1. AlAs1−xPx (x = 0.625)/InxGa1−xAs (x = 0.375) interface, coherently strained to (001)-oriented In0.125Ga0.875As: ML-HSE06 + spin-orbit coupling (remark: this method failed a lab check) hole barrier from the first layer into the second -0.81 eV
2. Ag [Fm-3m], dilute Cr solute: ML-r2SCAN heat of solution from its element 0.70 eV
3. trigonal SrMg2Sb2(10-11)/orthorhombic La2TiO5(001): ML-r²SCAN+rVV10 (remark: this method failed a lab check) work of separation 1.06 J/m²
4. parageorgbokiite (Cu5O2(SeO3)2Cl2): ML-HSE06 predicted band gap 3.21 eV
5. Ta(110) on calcite-type CaCO3(10−14): ML-r²SCAN+rVV10 with HSE06 band edges electron barrier 2.81 eV
6. P42/mnm CoGa3(001) on Fd-3m ZnRh2O4(100): ML-r²SCAN+rVV10 with HSE06 band edges (remark: this method failed a lab check) electron barrier 1.58 eV
7. Mg3NiGa3 [C2/m]: ML-r2SCAN plasma frequency 5.24 eV
8. Se0.76Ge0.19S0.05 glass: ML-r2SCAN (remark: a learned potential made the glass) static dielectric constant 7.6
9. cubic MgCu2(110)/cubic LaSe(100): ML-r²SCAN+rVV10 (remark: this method failed a lab check) work of separation 1.56 J/m²
10. BeGaAsTe [R3m]: ML-r²SCANh energy of formation -0.48 eV/atom
11. Se0.86As0.08Si0.06 glass: ML-r²SCAN+rVV10 (remark: a learned potential made the glass) formation energy -0.02 eV/atom
12. AuIn2 in contact with 4H-SiC(000-1): ML-r2SCAN interface energy 1.90 J/m²
13. YCuOSe [P4/nmm]: ML-r2SCAN (remark: without LO-TO splitting) top optical phonon 521 cm-1
14. LaNbSi3 [R-3m], (01-18) surface: ML-r2SCAN work function 3.90 eV
15. Se0.45Sb0.25Ge0.15Si0.15 glass: an ML model of a learned potential density 4.41 g/cm³
16. CaMg2CrN4 [Pmn21], (031) surface: ML-r2SCAN surface energy 1.23 J/m2